Estimates for ideal, clean interfaces

{"compound": "PbTiO3(100) (P4mm) grown on Sb2Se3(100) (Pnma)", "method": "ML-r2SCAN+rVV10", "separation work [J/m2]": 0.43}
{"compound": "NiMnSb(111) (F-43m) grown on PtS(101) (P4_2/mmc)", "method": "ML-r2SCAN+rVV10", "remark": "this method failed a lab check: work of separation", "separation work [J/m2]": 2.61}
{"compound": "Y2C3(110) (I-43d) grown on ZrMo2O8(001) (C2/c)", "method": "ML-r2SCAN+rVV10", "remark": "this method failed a lab check: work of separation", "separation work [J/m2]": 2.88}
{"compound": "CuZn(110) in contact with NaTaO3(010)", "method": "ML-r2SCAN+rVV10", "remark": "this method failed a lab check: a work of adhesion's change between two substrates", "ideal work of separation (W_sep) [J/m2]": 0.62}
{"compound": "V(110) (Im-3m) grown on PtSn(10-11) (P6_3/mmc)", "method": "ML-r2SCAN+rVV10", "separation work [J/m2]": 3.74}
{"compound": "Ta4AlC3(0001) (P6_3/mmc) grown on Pt3Ge(101) (I4/mcm)", "method": "ML-r2SCAN+rVV10", "separation work [J/m2]": 5.03}
{"compound": "Hf3AlN(010) (Cmcm) grown on Sc3InN(110) (Pm-3m)", "method": "ML-r2SCAN+rVV10", "separation work [J/m2]": 2.61}
{"compound": "LaTaO4(100) (P2_1/c) grown on Rb2Se(110) (Fm-3m)", "method": "ML-r2SCAN+rVV10", "separation work [J/m2]": 0.93}
{"compound": "Mg(10-11) (P6_3/mmc) grown on SrO(100) (Fm-3m)", "method": "ML-r2SCAN+rVV10", "remark": "this method failed a lab check: work of separation", "separation work [J/m2]": 0.65}
{"compound": "Pm-3m Mg3NF3(100) on P42/nmc ZrO2(001)", "method": "ML-r2SCAN+rVV10", "separation work [J/m2]": 1.11}
{"compound": "SrMg(100) (Pm-3m) grown on VH2(111) (Fm-3m)", "method": "ML-r2SCAN+rVV10", "separation work [J/m2]": 1.29}
{"compound": "P31c Si3N4(10-10) on Cmcm Sr2Ta2O7(010)", "method": "ML-r2SCAN+rVV10", "separation work [J/m2]": 1.86}
{"compound": "Zr2Si(001) (I4/mcm) grown on Ca4P2O(001) (I4/mmm)", "method": "ML-r2SCAN+rVV10", "remark": "this method failed a lab check: work of separation", "separation work [J/m2]": 1.55}
{"compound": "PtSe2(0001) (P-3m1) grown on Na2PtO2(001) (Immm)", "method": "ML-r2SCAN+rVV10", "remark": "this method failed a lab check: work of separation", "separation work [J/m2]": 0.53}
{"compound": "P-3m1 PtTe2(0001) on Fm-3m TbN(100)", "method": "ML-r2SCAN+rVV10", "remark": "this method failed a lab check: work of separation", "separation work [J/m2]": 0.66}
{"compound": "YAg(111) (Pm-3m) grown on Ni3P(110) (I-4)", "method": "ML-r2SCAN+rVV10", "separation work [J/m2]": 2.75}
{"compound": "ZrGe(110) (Pnma) grown on AlP(110) (F-43m)", "method": "ML-r2SCAN+rVV10", "remark": "this method failed a lab check: work of separation", "separation work [J/m2]": 1.48}
{"compound": "BaTe(100) (Fm-3m) grown on HfO2(100) (Pca2_1)", "method": "ML-r2SCAN+rVV10", "separation work [J/m2]": 0.94}
{"compound": "P63/mmc Hf(0001) on F-43m SiC(110)", "method": "ML-r2SCAN+rVV10", "remark": "this method failed a lab check: work of separation", "separation work [J/m2]": 4.69}
{"compound": "WSi2(101) (I4/mmm) grown on LaZn5(0001) (P6/mmm)", "method": "ML-r2SCAN+rVV10", "separation work [J/m2]": 2.62}
{"compound": "MgAu(110) (Pm-3m) grown on Ru2Si(010) (Pnma)", "method": "ML-r2SCAN+rVV10", "separation work [J/m2]": 2.77}
{"compound": "P-4m2 Ga2AsP(100) [zincblende (110)] on Fm-3m SnTe(110)", "method": "ML-r2SCAN+rVV10", "separation work [J/m2]": 0.47}
{"compound": "Sn(110) (I4_1/amd) grown on ErAs(100) (Fm-3m)", "method": "ML-r2SCAN+rVV10", "separation work [J/m2]": 0.88}
{"compound": "I4/mcm Zr2Si(001) on Fm-3m PrH2(111)", "method": "ML-r2SCAN+rVV10", "separation work [J/m2]": 2.07}
{"compound": "AuSn(0001) (P6_3/mmc) grown on Zr5Al3C(0001) (P6_3/mcm)", "method": "ML-r2SCAN+rVV10", "separation work [J/m2]": 3.21}
{"compound": "V2B3(111) (Cmcm) grown on ZrTe(10-11) (P-6m2)", "method": "ML-r2SCAN+rVV10", "separation work [J/m2]": 2.85}
{"compound": "R-3 YI3(0001) on P4/nmm BiOCl(001)", "method": "ML-r2SCAN+rVV10", "separation work [J/m2]": 0.2}
{"compound": "P-6m2 MoP(0001) on Fd-3m Si(100)", "method": "ML-r2SCAN+rVV10", "remark": "this method failed a lab check: work of separation", "separation work [J/m2]": 4.31}
{"compound": "HfB2(10-11) (P6/mmm) grown on NaF(100) (Fm-3m)", "method": "ML-r2SCAN+rVV10", "remark": "this method failed a lab check: work of separation", "separation work [J/m2]": 0.68}
{"compound": "CuAu3(111) (Pm-3m) grown on Ti3Al(0001) (P6_3/mmc)", "method": "ML-r2SCAN+rVV10", "separation work [J/m2]": 4}
{"compound": "P6/mmm HfB2(10-11) on Im-3m Nb(111)", "method": "ML-r2SCAN+rVV10", "separation work [J/m2]": 4.13}
{"compound": "ScNi2(110) (Fd-3m) grown on Cu(111) (Fm-3m)", "method": "ML-r2SCAN+rVV10", "separation work [J/m2]": 3.76}